Predictions of a model fitted to DFT for possibly hypothetical materials.

Ni5AgBi2 [Pbam, no. 55] was studied in ML-DFT (r2SCAN), where its ε_2 at 1.25 eV excluding the intraband (Drude) term equals 36.8.

Within ML-DFT (r2SCAN), Ta2RhZn [P4/mmm, no. 123] is found to have an ε_2 at 1.25 eV excluding the intraband (Drude) term of 31.9.

Within ML-DFT (r2SCAN), La4NSeS2 [P2/m, no. 10] is found to have an ε_2 at 1.25 eV excluding the intraband (Drude) term of 8.9.

Within ML-DFT (r2SCAN), ZrTi3Re4 [Im-3m] is found to have an ε_2 at 1.25 eV excluding the intraband (Drude) term of 11.7.

SmCo4B4 [I41/acd] was studied in ML-DFT (r2SCAN), where its ε_2 at 1.25 eV excluding the intraband (Drude) term equals 36.0.

Within ML-DFT (r2SCAN), YLu2Pt2In3 [Amm2, no. 38] is found to have an ε_2 at 1.25 eV excluding the intraband (Drude) term of 31.5.

MnNi6Sb [P4/mmm, no. 123] was studied in ML-DFT (r2SCAN), where its ε_2 at 1.25 eV excluding the intraband (Drude) term equals 43.1.

Within ML-DFT (r2SCAN), Sc3SiB5 [Amm2, no. 38] is found to have an ε_2 at 1.25 eV excluding the intraband (Drude) term of 11.6.

Within ML-DFT (r2SCAN), Ta2Nb5Ni [I4/mmm, no. 139] is found to have an ε_2 at 1.25 eV excluding the intraband (Drude) term of 49.0.

GdCd [Pm-3m, no. 221] was studied in ML-DFT (r2SCAN), where its ε_2 at 1.25 eV excluding the intraband (Drude) term equals 22.7.

Within ML-DFT (r2SCAN), Sr3Mg3H2 [P-62m, no. 189] is found to have an ε_2 at 1.25 eV excluding the intraband (Drude) term of 13.4.

Ga2Cd [I4/mmm, no. 139] was studied in ML-DFT (r2SCAN), where its ε_2 at 1.25 eV excluding the intraband (Drude) term equals 49.2.

Within ML-r²SCAN+rVV10, La8As3Te5 [R-3m, no. 166] is found to have an ε_2 at 1.25 eV excluding the intraband (Drude) term of 1.72.

Within ML-DFT (r2SCAN), O4Au5Ga [P-6m2] is found to have an ε_2 at 1.25 eV excluding the intraband (Drude) term of 5.44.

CaAl2Au4Ga [R-3m, no. 166] was studied in ML-DFT (r2SCAN), where its ε_2 at 1.25 eV excluding the intraband (Drude) term equals 33.9.

Y6Hf2Ag3IrC3 [P4/mmm, no. 123] was studied in ML-DFT (r2SCAN), where its ε_2 at 1.25 eV excluding the intraband (Drude) term equals 15.3.

BaPdRh2 [R-3m, no. 166] was studied in ML-DFT (r2SCAN), where its ε_2 at 1.25 eV excluding the intraband (Drude) term equals 33.4.

Within ML-DFT (r2SCAN), CaPd3Sn2 [P6/mmm, no. 191] is found to have an ε_2 at 1.25 eV excluding the intraband (Drude) term of 17.6.

LaCoPdGaSb [P4/nmm, no. 129] was studied in ML-DFT (r2SCAN), where its ε_2 at 1.25 eV excluding the intraband (Drude) term equals 21.9.

BaMg9Zn2In [C2/m, no. 12] was studied in ML-DFT (r2SCAN), where its ε_2 at 1.25 eV excluding the intraband (Drude) term equals 52.5.

Within ML-DFT (r2SCAN), CaIn2AlGe [P4/nmm, no. 129] is found to have an ε_2 at 1.25 eV excluding the intraband (Drude) term of 24.5.

Ca3Hf2TiAs6 [C2/m] was studied in ML-DFT (r2SCAN), where its ε_2 at 1.25 eV excluding the intraband (Drude) term equals 20.4.

Within ML-DFT (r2SCAN), Nb6MoZn [I4/mmm, no. 139] is found to have an ε_2 at 1.25 eV excluding the intraband (Drude) term of 48.7.

Si3P4Pd3Rh12 [R3m, no. 160] was studied in ML-DFT (r2SCAN), where its ε_2 at 1.25 eV excluding the intraband (Drude) term equals 31.4.